Estimated by a model fitted to DFT

Q: What does ML-r²SCAN+rVV10 give for Ce(111) on a rhombohedral MoB2-type MoB₂(011̄2) substrate (remark: this method has passed no lab check, and failed one on pairs that react)?
A: The work of separation is 3.66 J m-2.

Q: What does ML-r²SCAN+rVV10 give for an orthorhombic TiSi(110)/monoclinic LiTa₃O₈(110) junction (remark: this method failed a lab check: work of separation)?
A: The work of separation is 1.64 J m-2.

Task: estimate the ML-r²SCAN+rVV10 result for a tetragonal FeNi(101)/cubic Co(110) junction.
Answer: work of separation 4.51 J m-2

Q: What does ML-r²SCAN+rVV10 give for P4/mbm Ta3B2(110) on R-3c GaBO3(10-11) (remark: this method failed a lab check: work of separation)?
A: The work of separation is 2.53 J m-2.

Q: What does ML-r²SCAN+rVV10 give for a W(110) [Im3̄m]/cubic Ni(100) junction?
A: The work of separation is 5.32 J m-2.

Task: estimate the ML-r²SCAN+rVV10 result for Cd(0001) on a Fe2P-type Pd₂Si(0001) substrate (remark: this method has passed no lab check, and failed one on pairs that react).
Answer: work of separation 2.07 J m-2

Q: What does ML-r²SCAN+rVV10 give for P63/mmc Zr3Al3C5(0001) on I4/mmm Mn2Au(103)?
A: The work of separation is 2.51 J m-2.

Task: estimate the ML-r²SCAN+rVV10 result for a cubic Ir(100)/hexagonal TaGe₂(101̄0) junction.
Answer: work of separation 4.74 J m-2